To the reader: each result here is what a machine-learned model estimates the named functional would give, not a calculation or measurement. Some random noise has been added.

The surrogate r2SCAN+rVV10 data give the relaxed film-substrate work of separation for an overlayer of Mo(110) on La2SiO5(-101) (X1 oxyorthosilicate structure) with 6.9e14 atoms/cm² of P at the buried interface (remark: this method failed a lab check: a work of adhesion's change between two substrates) as 0.54 J/m².
The predicted pair binding strength (energy by which the neutral pair lies below its separate neutral constituents) for the Nb_i defect in the first coordination shell of Ag at an interstitial site in 4H-SiC, using surrogate HSE06, is about 2.41 eV.
Note that the surrogate r2SCAN minimum segregation energy (interface minus semiconductor interior, at the most favourable site) for a single S atom replacing Si at the interface that Si(001) forms with amorphous HfSiO4 (remark: an idealized interface; a learned potential made the glass) is -0.56 eV.
Turning to the Mo interstitial at the Ge(111) face beneath a layer of Zr2Si (relaxed from COD 2310931) (remark: an idealized interface), the surrogate r2SCAN interface segregation energy (referenced to the dopant inside the semiconductor, negative if the best interface site attracts it) amounts to -3.3 eV.
The surrogate r2SCAN functional places the segregation energy per atom (most stable interface position minus a position inside the semiconductor) for the Al-on-Si substitution at the Yb/Si(110) interface (remark: an idealized interface) at -1.0 eV.
Note that the surrogate r2SCAN segregation energy per dopant atom for H at an interstitial site at the SrSi/Ge(001) interface (remark: an idealized interface) is -1.1 eV.
Checked the surrogate r2SCAN segregation energy for an interface between SrSi (relaxed from COD 1538529) and Si(110) containing N substituting for Si (remark: an idealized interface) and got about -2.27 eV.
We report the surrogate r2SCAN dopant segregation energy for the O_i defect at an interface site in the Pt2Sn3/Si(110) stack (remark: an idealized interface) as -1.3 eV.
Surrogate r2SCAN puts the film-substrate work of separation (including relaxation, with the impurity remaining on the surface where it is more stable) for CuAu(101) deposited over 1.1e15 Cl atoms per square centimetre on Ta2Si(112) (CuAl2 structure) (remark: not checked against measurements) at 0.6 J/m2.
Next is Si (Fd-3m) with N on a host lattice site sitting right next to a single Hf atom replacing Si (remark: all defects neutral), where surrogate HSE06 puts the defect-defect binding energy at about 2.1 eV.
The table lists the surrogate r2SCAN+rVV10 film-substrate work of separation (including relaxation, with the impurity remaining on the surface where it is more stable) for the Rh(111)/MnP-type PtSi(011) interface after the addition of 1.4e15 atoms/cm² of B (remark: this method has passed no lab check, and failed one on pairs that react) as 2.5 J/m².
